Estimates from a network trained on simulations for possibly hypothetical materials (not simulated directly).

formula  functional  remark  result
junction between In<sub>0.375</sub>Ga<sub>0.625</sub>As and In<sub>0.3125</sub>Al<sub>0.375</sub>Ga<sub>0.3125</sub>As, (110) orientation, at the in-plane lattice constant of In<sub>0.25</sub>Al<sub>0.75</sub>As  ML-HSE06 + spin-orbit coupling  this method failed a lab check  barrier height for electrons going from In<sub>0.375</sub>Ga<sub>0.625</sub>As to In<sub>0.3125</sub>Al<sub>0.375</sub>Ga<sub>0.3125</sub>As 0.4 eV
junction between Ge and Zn<sub>0.875</sub>Mg<sub>0.125</sub>S<sub>0.3125</sub>Se<sub>0.6875</sub>, (001) orientation, at the in-plane lattice constant of Zn<sub>0.625</sub>Cd<sub>0.375</sub>S  ML-HSE06 + spin-orbit coupling  this method failed a lab check  barrier height for electrons going from Ge to Zn<sub>0.875</sub>Mg<sub>0.125</sub>S<sub>0.3125</sub>Se<sub>0.6875</sub> 0.1 eV
junction between In<sub>0.8125</sub>Ga<sub>0.1875</sub>As<sub>0.5</sub>P<sub>0.5</sub> and In<sub>0.4375</sub>Al<sub>0.5625</sub>As, (001) orientation, at the in-plane lattice constant of InP  ML-HSE06 + spin-orbit coupling  this method failed a lab check  barrier height for electrons going from In<sub>0.8125</sub>Ga<sub>0.1875</sub>As<sub>0.5</sub>P<sub>0.5</sub> to In<sub>0.4375</sub>Al<sub>0.5625</sub>As 0.5 eV
junction between Ge<sub>0.90625</sub>Sn<sub>0.09375</sub> and In<sub>0.5</sub>Al<sub>0.5</sub>P, (110) orientation, at the in-plane lattice constant of GaAs  ML-HSE06 + spin-orbit coupling  this method failed a lab check  barrier height for electrons going from Ge<sub>0.90625</sub>Sn<sub>0.09375</sub> to In<sub>0.5</sub>Al<sub>0.5</sub>P 0.3 eV
junction between In<sub>0.625</sub>Al<sub>0.375</sub>As and In<sub>0.3125</sub>Al<sub>0.6875</sub>As<sub>0.875</sub>Sb<sub>0.125</sub>, (001) orientation, at the in-plane lattice constant of InP  ML-HSE06 + spin-orbit coupling  this method failed a lab check  barrier height for electrons going from In<sub>0.625</sub>Al<sub>0.375</sub>As to In<sub>0.3125</sub>Al<sub>0.6875</sub>As<sub>0.875</sub>Sb<sub>0.125</sub> 0.4 eV
junction between GaN and In<sub>0.0625</sub>Al<sub>0.9375</sub>N, (0001) orientation, at the in-plane lattice constant of ZnO  ML-HSE06 + spin-orbit coupling  this method failed a lab check  barrier height for electrons going from GaN to In<sub>0.0625</sub>Al<sub>0.9375</sub>N 1.0 eV
ZnTe/In0.25Al0.375Ga0.375Sb on GaAs(110)  ML-HSE06 + spin-orbit coupling  this method failed a lab check  barrier height for electrons going from ZnTe to In<sub>0.25</sub>Al<sub>0.375</sub>Ga<sub>0.375</sub>Sb -0.5 eV
Si0.59375Ge0.40625/Si on Si0.875Ge0.125(001)  ML-HSE06 + spin-orbit coupling  this method failed a lab check  barrier height for electrons going from Si<sub>0.59375</sub>Ge<sub>0.40625</sub> to Si -0.2 eV